Output of a DFT surrogate for possibly hypothetical materials.

ML-r2SCAN+rVV10 with HSE06 band edges run on sodium(110) on β-YF3-type yttrium fluoride (010) finished: n-type SBH = 2.1 eV
ML-r2SCAN+rVV10 with HSE06 band edges run on indium(101) on scheelite-type barium tungstate (101) finished: n-type SBH = 2.2 eV
ML-r2SCAN+rVV10 with HSE06 band edges run on titanium(0001) on orthorhombic perovskite-type lanthanum indate (100) finished: n-type SBH = 0.6 eV
ML-r2SCAN+rVV10 with HSE06 band edges run on nickel(111) on orthorhombic perovskite-type calcium titanate (001) finished: n-type SBH = 0.3 eV
ML-r2SCAN+rVV10 with HSE06 band edges run on palladium(111) on orthorhombic perovskite-type sodium tantalate (120) finished: n-type SBH = 0.9 eV
ML-r2SCAN+rVV10 with HSE06 band edges run on AgMg(110) on alumina(0001) (corundum type) finished: n-type SBH = 3.6 eV
ML-r2SCAN+rVV10 with HSE06 band edges run on bismuth(0001) on rutile-type magnesium fluoride (100) finished: n-type SBH = 2.3 eV
ML-r2SCAN+rVV10 with HSE06 band edges run on palladium(001) on cuprite-type cuprous oxide (111) finished: n-type SBH = 1.2 eV
ML-r2SCAN+rVV10 with HSE06 band edges run on aluminum(111) on M′-fergusonite-type yttrium tantalate (010) finished: n-type SBH = 0.7 eV
ML-r2SCAN+rVV10 with HSE06 band edges run on Bi(0001) on Zr-ended SrZrO3(101) (orthorhombic perovskite structure) finished: n-type SBH = 2.6 eV
ML-r2SCAN+rVV10 with HSE06 band edges run on indium(101) on Ca-terminated orthorhombic perovskite-type calcium titanate (010) finished: n-type SBH = 0.7 eV
ML-r2SCAN+rVV10 with HSE06 band edges run on Au(111) on LaInO3(100) (orthorhombic perovskite structure) finished: n-type SBH = 2.1 eV
ML-r2SCAN+rVV10 with HSE06 band edges run on osmium(0001) on lithium niobate-type lithium tantalate (10−10) finished: n-type SBH = 1.7 eV
ML-r2SCAN+rVV10 with HSE06 band edges run on rhodium(111) on monazite-type lanthanum phosphate (001) finished: n-type SBH = 3.7 eV
ML-r2SCAN+rVV10 with HSE06 band edges run on Co(0001) on YAlO3(001) (orthorhombic perovskite structure) finished: n-type SBH = 3.4 eV
ML-r2SCAN+rVV10 with HSE06 band edges run on aluminum(111) on indium oxide (11−20) (corundum type) finished: n-type SBH = -0.7 eV
ML-r2SCAN+rVV10 with HSE06 band edges run on chromium(110) on matlockite-type lanthanum oxychloride (001) finished: n-type SBH = 1.4 eV
ML-r2SCAN+rVV10 with HSE06 band edges run on palladium(001) on rutile-type tin dioxide (101) finished: n-type SBH = 0.3 eV
ML-r2SCAN+rVV10 with HSE06 band edges run on silver(111) on olivine-type beryllium aluminate (100) finished: n-type SBH = 5.4 eV
ML-r2SCAN+rVV10 with HSE06 band edges run on potassium(110) on rutile-type tin dioxide (110) finished: n-type SBH = -0.7 eV
ML-r2SCAN+rVV10 with HSE06 band edges run on palladium(111) on scheelite-type barium tungstate (001) finished: n-type SBH = 2.7 eV
ML-r2SCAN+rVV10 with HSE06 band edges run on palladium(001) on rock salt-type calcium oxide (110) finished: n-type SBH = 2.8 eV
ML-r2SCAN+rVV10 with HSE06 band edges run on Tl(0001) on ZnTiO3(10−14) (ilmenite structure) finished: n-type SBH = 0.9 eV
ML-r2SCAN+rVV10 with HSE06 band edges run on silver(111) on pseudobrookite-type tantalum(V) nitride (110) finished: n-type SBH = 0.3 eV
ML-r2SCAN+rVV10 with HSE06 band edges run on copper(001) on Sn-terminated orthorhombic perovskite-type strontium stannate (010) finished: n-type SBH = 0.9 eV
ML-r2SCAN+rVV10 with HSE06 band edges run on nickel(001) on cubic perovskite-type potassium magnesium fluoride (110) finished: n-type SBH = 3.4 eV
ML-r2SCAN+rVV10 with HSE06 band edges run on tin(100) on rock salt-type lithium chloride (110) finished: n-type SBH = 4.1 eV
ML-r2SCAN+rVV10 with HSE06 band edges run on bismuth(0001) on B-type pentoxide-type tantalum pentoxide (111) finished: n-type SBH = 1.1 eV
ML-r2SCAN+rVV10 with HSE06 band edges run on Cu3Au(111) on orthorhombic perovskite-type lanthanum gallate (120) finished: n-type SBH = 2.6 eV
ML-r2SCAN+rVV10 with HSE06 band edges run on copper(001) on rock salt-type potassium bromide (001) finished: n-type SBH = 2.1 eV
ML-r2SCAN+rVV10 with HSE06 band edges run on gold(001) on rhombohedral perovskite-type lanthanum aluminate (10−10) finished: n-type SBH = 2.4 eV
ML-r2SCAN+rVV10 with HSE06 band edges run on palladium(111) on cuprite-type cuprous oxide (111) finished: n-type SBH = 1.1 eV